{"compound": "cubic PtSnSe", "space_group": "P2_13, cubic", "method": "ML-r²SCAN", "ion-clamped dielectric constant (r²SCAN)": 22.2}